Rough figures, taken from calculations and perturbed at random.

System: the vacancy–C complex (VN–CN) in β-Si$_{3}$N$_{4}$; functional: approximate HSE06 hybrid DFT; metastable transition level below conduction band (+2/+1): about 4.3 eV.
Evaluating the metastable transition level below conduction band (+1/0) for the Te–Sn complex (TeAs–SnGa) in zinc-blende GaAs (No. 216) with approximate HSE06 hybrid DFT gives about 0.69 eV.
The value we adopt for the approximate HSE06 hybrid DFT metastable transition level below conduction band (0/-1) of Cd on Ga's site next to a vacancy of Ga in wurtzite GaN (P63mc) (remark: Cd_Ga–v_Ga(0) can rearrange into a lower defect; the host may rearrange around Cd_Ga–v_Ga(0); Cd_Ga–v_Ga can rearrange into a lower defect) is about 0.89 eV.
Approximate HSE06 hybrid DFT predicts the metastable transition level below conduction band (-4/-5) for the Si–F complex (SiHf–FO) in HfZrO$_{4}$ (No. 7, ordered alloy) (remark: some electrons of F_O–Si_Hf(-5) may be the host's own; F_O–Si_Hf(-5) may not be converged) to be about 0.15 eV.
If approximate HSE06 hybrid DFT is used for the vacancy–Hf complex (VZr–HfZr) in monoclinic ZrO$_{2}$ (remark: Hf_Zr–v_Zr can rearrange into a lower defect), the resulting metastable transition level below conduction band (-3/-4) is about 3.9 eV.
If you need the metastable transition level below conduction band (0/-1) for the O–F complex (O$_{i}$–F$_{O}$) in HfZrO$_{4}$ (No. 7, ordered alloy) (remark: the host may rearrange around F_O–O_i(0); F_O–O_i(-1) has rearranged away from the named sites), approximate HSE06 hybrid DFT gives about 4.31 eV.
With approximate HSE06 hybrid DFT, the metastable transition level below conduction band (-1/-2) for the vacancy–Ti complex (VZr–TiZr) in baddeleyite (ZrO$_{2}$) (remark: the host may rearrange around Ti_Zr–v_Zr(-2); Ti_Zr–v_Zr can rearrange into a lower defect) is 2.8 eV.
With approximate HSE06 hybrid DFT, the metastable transition level below conduction band (+4/+3) for the Ta–N complex (TaSn–NO) in rutile SnO$_{2}$ (No. 136) is 2.3 eV.
